# Properties predicted by machine learning for possibly hypothetical materials

Compound & Space group & Case & Functional & Result \\
\hline
lithium indium silver selenide (Li$_{3}$In$_{4}$AgSe$_{8}$) & P$\bar{1}$ & temperature: 300 & ML-r2SCAN+rVV10 & average LTC at room temperature excluding isotope scattering, from r2SCAN Boltzmann transport calculations 1.11 W/mK \\
LaCo3O6 & Cmcm & temperature: 300 & ML-r²SCAN & average LTC at room temperature excluding isotope scattering, from r2SCAN Boltzmann transport calculations 34 W/mK \\
VW$_{4}$Cr$_{3}$ intermetallic & P4/mmm & - & ML-r²SCAN & predicted band-gap energy 0.00 eV \\
Zn10Si4Sn6As15P5 & C2 & (30-1) surface & ML-r²SCAN & E$_{surf}$ 0.76 J m⁻² \\